Formula & Space group & System & Method & Result \\
\hline
(201)-oriented NbV$_2$Si surface & P4$_2$/mmc & - & ML-DFT-r2SCAN & energy of fluorine adsorption with the regularized-restored SCAN (r²SCAN) functional -2.46 eV \\
Hf4GaCu3SiPt3 & P63/mmc & (10-12) surface & ML-RPBE & RPBE-calculated hydrogen adsorption energy ΔE_H* -0.66 eV \\
Si9As4Rh3Se9 & P-1 & (112) surface & ML-DFT-r2SCAN & energy of chlorine adsorption with the regularized-restored SCAN (r²SCAN) functional -1.07 eV \\
(001)-oriented Y$_3$Pt$_2$ surface & P4/mbm & - & ML-RPBE & RPBE-calculated nitrogen adsorption energy ΔE_N* -1.83 eV \\
(010)-oriented Ag$_2$CdSnTe$_3$S surface & Cm & - & ML-DFT-r2SCAN & energy of sulfur adsorption with the regularized-restored SCAN (r²SCAN) functional 0.29 eV \\
(001)-oriented Ti$_3$W surface & P2$_1$/m & - & ML-RPBE & RPBE-calculated hydrogen adsorption energy ΔE_H* -0.72 eV \\
(100)-oriented SmTi$_4$Ge$_8$ surface & I4/mmm & - & an ML model of the study of adsorption in HSE06 (starting from r2SCAN's structures) & HSE06-calculated sulfur adsorption energy ΔE_S -2.13 eV \\
(010)-oriented Ti$_3$MoC$_4$ surface & Cmmm & - & ML-DFT-r2SCAN & energy of hydrogen adsorption with the regularized-restored SCAN (r²SCAN) functional -0.16 eV \\
(001)-oriented HfPtSiAs surface & P4/nmm & - & ML-RPBE & RPBE-calculated hydrogen adsorption energy ΔE_H* -0.23 eV \\
CaAl2SiO6 & P21/c & (001) surface & an ML model of the study of adsorption in HSE06 (starting from r2SCAN's structures) & NH$_3$ adsorption energy (HSE06) -1.08 eV \\
Nd2Mn2O7 & P1 & (001) surface & an ML model of the study of adsorption in HSE06 (starting from r2SCAN's structures) & HSE06-calculated fluorine adsorption energy ΔE_F 0.26 eV \\
(110)-oriented Ta$_3$Ru surface & P4/mmm & - & ML-RPBE & RPBE-calculated nitrogen adsorption energy ΔE_N* -2.24 eV \\
Ga3ZrO6 & R-3 & (0001) surface & an ML model of the study of adsorption in HSE06 (starting from r2SCAN's structures) & OH adsorption energy (HSE06) 0.82 eV \\
(104)-oriented NbMn$_3$Pd$_{12}$ surface & P4/mmm & - & ML-DFT-r2SCAN & energy of oxygen adsorption with the regularized-restored SCAN (r²SCAN) functional -0.75 eV \\
TaNb2Ag & Cmmm & (001) surface & an ML model of the study of adsorption in HSE06+D4 (starting from r2SCAN's structures) & energy change on hydrogen adsorption using the HSE06 hybrid functional with Grimme's D4 dispersion -0.30 eV \\
(111)-oriented LaTa$_6$Si$_6$PdRu$_3$ surface & I4mm & - & ML-RPBE & E$_{ads}$ of CO (RPBE) -1.96 eV \\
(110)-oriented Zr$_4$Hg$_2$N surface & Fd$\bar{3}$m & - & ML-RPBE & RPBE-calculated hydrogen adsorption energy ΔE_H* -0.95 eV \\
(0001)-oriented Sb$_2$O surface & P$\bar{3}$m1 & - & an ML model of the study of adsorption in HSE06+D4 (starting from r2SCAN+rVV10's structures) & energy change on oxygen adsorption using the HSE06 hybrid functional with Grimme's D4 dispersion 1.64 eV \\
Cu2CdSiGe4 & I-42m & (001) surface & an ML model of the study of adsorption in HSE06+D4 (starting from r2SCAN's structures) & energy change on carbon adsorption using the HSE06 hybrid functional with Grimme's D4 dispersion 3.91 eV \\
TbCoSi & Pnma & (110) surface & ML-DFT-r2SCAN & energy of hydrogen adsorption with the regularized-restored SCAN (r²SCAN) functional -1.05 eV \\
(11$\bar{2}$0)-oriented La$_7$Hf$_4$Mg$_7$Zr$_4$ surface & R3m & - & an ML model of the study of adsorption in HSE06 (starting from r2SCAN+rVV10's structures) & HSE06-calculated oxygen adsorption energy ΔE_O -3.25 eV \\
(310)-oriented BaRhGe$_2$ surface & P4/mbm & - & ML-RPBE & E$_{ads}$ of OH (RPBE) -0.96 eV \\
(110)-oriented LaOsBe$_3$ surface & I4mm & - & ML-RPBE & RPBE-calculated hydrogen adsorption energy ΔE_H* -0.73 eV \\
(110)-oriented HfIrZn surface & Cmcm & - & ML-RPBE & RPBE-calculated hydrogen adsorption energy ΔE_H* -0.38 eV \\
(10$\bar{1}$4)-oriented Zr$_7$Tl$_2$C$_6$ surface & R$\bar{3}$m & - & ML-DFT-r2SCAN & energy of hydrogen adsorption with the regularized-restored SCAN (r²SCAN) functional -0.91 eV \\
(001)-oriented C$_7$H$_4$OBr$_2$ surface & P2$_1$/m & - & an ML model of the study of adsorption in HSE06+D4 (starting from r2SCAN's structures) & E$_{ads}$ of H$_2$O (HSE06+D4) -0.52 eV \\
(112)-oriented BaCu$_9$Sb$_4$ surface & I4/mcm & - & ML-RPBE & E$_{ads}$ of OOH (RPBE) 3.08 eV \\
HfC & Fm-3m & (100) surface & ML-RPBE & RPBE-calculated oxygen adsorption energy ΔE_O* 0.19 eV \\
(10$\bar{1}$1)-oriented YCu$_2$P$_2$ surface & P$\bar{3}$m1 & - & ML-RPBE & E$_{ads}$ of OOH (RPBE) 3.20 eV \\
ScB9N & R-3m & (01-12) surface & an ML model of the study of adsorption in HSE06 (starting from r2SCAN's structures) & HSE06-calculated hydrogen adsorption energy ΔE_H -1.23 eV \\
(101)-oriented Sc$_5$AgAl$_4$ surface & P4/mmm & - & ML-RPBE & RPBE-calculated chlorine adsorption energy ΔE_Cl* -2.50 eV \\
(10$\bar{1}$0)-oriented Pt$_5$Pb$_3$Bi surface & P6$_3$/mcm & - & ML-RPBE & E$_{ads}$ of CO (RPBE) -1.18 eV \\